YScAlGaO6 in R-3c, substitutional silicon impurity at the gallium site (Si_Ga), in the growth that favours it most by ML-r2SCAN with HSE06 band edges (remark: further charges may be stable) → formation energy with the Fermi level at midgap 0.30 eV
Tl2Se3 in Cc, Se on Tl's site, in the growth that favours it most by ML-r2SCAN with HSE06 band edges (remark: further charges may be stable) → formation energy with the Fermi level at midgap 0.69 eV
Ge3N4 in P31c, Mn on Ge's site by an ML model of the study of a defect (r2SCAN, against HSE06's band edges, with one trapped carrier's self-interaction removed) (remark: further charges may be stable) → defect formation energy at mid-gap under the most favorable growth conditions 1.78 eV
Mg13Se7S6 in R-3, interstitial silver atom (Ag_i), in the growth that favours it most by ML-r2SCAN+rVV10 with HSE06 band edges (remark: further charges may be stable) → formation energy with the Fermi level at midgap 2.02 eV
CdSb2 in I4122, interstitial hydrogen atom (H_i) by an ML model of the study of a defect (r2SCAN+rVV10, against HSE06's band edges) (remark: further charges may be stable) → defect formation energy at mid-gap under the most favorable growth conditions 1.13 eV
SbN in F-43m, Se on N's site, in the growth that favours it most by ML-r2SCAN with HSE06 band edges (remark: further charges may be stable) → formation energy with the Fermi level at midgap 1.72 eV
YCuS2 in Pnma, substitutional strontium impurity at the sulfur site (Sr_S), in the growth that favours it most by ML-r2SCAN with HSE06 band edges (remark: further charges may be stable) → formation energy with the Fermi level at midgap 4.41 eV
FeTi4(PO4)6 in C2, interstitial hydrogen atom (H_i) by an ML model of the study of a defect (r2SCAN, against HSE06's band edges) (remark: further charges may be stable) → defect formation energy at mid-gap under the most favorable growth conditions 0.26 eV
Cu2InAlSe4 in I-4, copper vacancy (V_Cu), in the growth that favours it most by ML-r2SCAN with HSE06 band edges (remark: further charges may be stable) → formation energy with the Fermi level at midgap -0.09 eV
SbP4O12 in P-1, substitutional silicon impurity at the phosphorus site (Si_P) by an ML model of the study of a defect (r2SCAN, against HSE06's band edges) (remark: further charges may be stable) → defect formation energy at mid-gap under the most favorable growth conditions 1.04 eV
LaHoSe3 in C2/m, La vacancy, in the growth that favours it most by ML-r2SCAN+rVV10 with HSE06 band edges (remark: further charges may be stable) → formation energy with the Fermi level at midgap 2.09 eV
AlTi2O5F in I4/m, F vacancy, in the growth that favours it most by ML-r2SCAN with HSE06 band edges (remark: further charges may be stable) → formation energy with the Fermi level at midgap -0.98 eV